Surrogate-model predictions

Pm-3m LaPd3(110) on Fm-3m Cu(111); ML-predicted r2SCAN+rVV10; work of separation 3.04 J/m²
ZrB12(111) on CdTe(110); ML-predicted r2SCAN+rVV10 (remark: this method failed a lab check: work of separation); work of separation 0.94 J/m²
MoB(001) on Al(100); ML-predicted r2SCAN+rVV10; work of separation 3.26 J/m²
Fm-3m Al(100) on I4/mmm SrGa4(112); ML-predicted r2SCAN+rVV10; work of separation 1.49 J/m²
Au(110) on TiO(201); ML-predicted r2SCAN+rVV10; work of separation 2.74 J/m²
HfB2(0001) on Cu(111); ML-predicted r2SCAN+rVV10; work of separation 4.56 J/m²
Pm-3m HfRu(111) on P63/mmc Tm(0001); ML-predicted r2SCAN+rVV10; work of separation 3.93 J/m²
SrMoO4(001) on La3TaO7(100); ML-predicted r2SCAN+rVV10; work of separation 0.63 J/m²
LaZn5(0001) on Dy(10-10); ML-predicted r2SCAN+rVV10; work of separation 2.67 J/m²
Pm-3m TlBr(110) on Immm K2PtS2(011); ML-predicted r2SCAN+rVV10; work of separation 0.42 J/m²
PtTe(0001) on Ge2As2Te5(0001); ML-predicted r2SCAN+rVV10 (remark: this method failed a lab check: work of separation); work of separation 0.51 J/m²
CoGe2(201) on NbIr(100); ML-predicted r2SCAN+rVV10; work of separation 4.04 J/m²
P63/mmc V2AlC(0001) on Fm-3m LaMg3(111); ML-predicted r2SCAN+rVV10; work of separation 2.88 J/m²
BaNbO3(111) on InSe(0001) [P63/mmc]; ML-predicted r2SCAN+rVV10 (remark: this method failed a lab check: work of separation); work of separation 0.99 J/m²
KHoS2(0001) on AgLaOS(001); ML-predicted r2SCAN+rVV10; work of separation 1.07 J/m²
Pt3Ge(101) on Hf3AlN(001); ML-predicted r2SCAN+rVV10; work of separation 4.45 J/m²